ML estimates for known or invented materials (not first-principles results):

antifluorite magnesium methanide, (110) facet, from the bulk band edges by ML-HSE06 -> ionisation energy 4.1 eV
AuAl/a-Al2O3 interface by ML-r²SCAN (remark: a learned potential made the glass) -> ideal work of separation with unrelaxed surfaces 1.6 J/m^2
monoclinic As8Cs2Rb2Sr3Zn7 in C2/c by ML-HSE06 -> predicted band gap 1.0 eV
tetragonal Ca3GeO5 in P4/ncc, V_O by ML-DD-RSH-CAM (remark: further charges may be stable) -> (+1/0) donor level above the valence band 5.6 eV
Rh(001) on WB(112) (α-MoB structure) by ML-r2SCAN+rVV10 (remark: this method failed a lab check) -> W_sep 5.1 J/m^2
trigonal ordered Cs2AgBiBr4.5Cl1.5 in P312 by ML-r2SCAN+rVV10 -> hole effective mass m_h* 0.8 m0
ZnIn in Pmma, (001) surface by ML-r²SCAN -> work function 4.1 eV
monoclinic CsF6RbTi in C2/m by ML-r²SCAN -> low-frequency dielectric constant 7